formula, theory, remark, energy per unit area required to separate the layers [J/m²]
bilayer InSbTe₃, ML-r2SCAN+rVV10, this method failed a lab check, 0.303
bilayer Pd₂VTe₂, ML-r2SCAN+rVV10, this method failed a lab check, 0.431
bilayer AgSbH2Ge2, ML-r2SCAN+rVV10, this method failed a lab check, 0.344
bilayer Al₂LuTe₂, ML-r2SCAN+rVV10, this method failed a lab check, 0.288
bilayer AuOsS₄, ML-r2SCAN+rVV10, this method failed a lab check, 0.473
bilayer Mg2Tl2Se5, ML-r2SCAN+rVV10, this method failed a lab check, 0.284
bilayer PdC₄N₂H₈O₄, ML-r2SCAN+rVV10, this method failed a lab check, 0.399
bilayer LiTlO2, ML-r2SCAN+rVV10, this method failed a lab check, 0.394
bilayer NbCoTe₄, ML-r2SCAN+rVV10, this method failed a lab check, 0.365
bilayer CrTeBr, ML-r2SCAN+rVV10, this method failed a lab check, 0.248
bilayer TiOCl2, ML-r2SCAN+rVV10, this method failed a lab check, 0.195
bilayer CaHCl, ML-r2SCAN+rVV10, this method failed a lab check, 0.363
bilayer TaNb2Te2, ML-r2SCAN+rVV10, this method failed a lab check, 0.409
bilayer PdSeS, ML-r2SCAN+rVV10, this method failed a lab check, 0.413
bilayer ZrHfSe₄, ML-r2SCAN+rVV10, this method failed a lab check, 0.285
bilayer ClS₂O₅(OH), ML-r2SCAN+rVV10, this method failed a lab check, 0.188